Estimated by a model fitted to DFT

compound; method; remark; result
P4/mmm FePt(101) on P6/mmm LaZn5(0001); ML-estimated r²SCAN+rVV10; -; ideal work of separation (W_sep) 3.58 J/m2
Fm3̄m MgO(100)/Pm3̄m SrZrO₃(100); ML-estimated r²SCAN+rVV10; -; ideal work of separation (W_sep) 1.94 J/m2
P42/mnm Ti2N(111) on Pn-3m SiC2N4(110); ML-estimated r²SCAN+rVV10; this method failed a lab check: work of separation; ideal work of separation (W_sep) 1.19 J/m2
Fm3̄m Co₂FeAl(111)/Pm3̄m CoGa(110); ML-estimated r²SCAN+rVV10; -; ideal work of separation (W_sep) 3.37 J/m2
Pbam Bi2Al4O9(100) on Pnma LaRhO3(100); ML-estimated r²SCAN+rVV10; -; ideal work of separation (W_sep) 0.9 J/m2
Pt(001)/YTaO₄(1̄11) stack; ML-estimated r²SCAN+rVV10; this method failed a lab check: a work of adhesion's change between two substrates; separation work 1.07 J/m2
P2₁3 PdGa(100)/Pmn2₁ AgCd₂GaS₄(100); ML-estimated r²SCAN+rVV10; this method failed a lab check: work of separation; ideal work of separation (W_sep) 1.25 J/m2
Pm3̄m Ti₃AlC(100)/R3̄c InF₃(112̄0); ML-estimated r²SCAN+rVV10; this method failed a lab check: work of separation; ideal work of separation (W_sep) 2.35 J/m2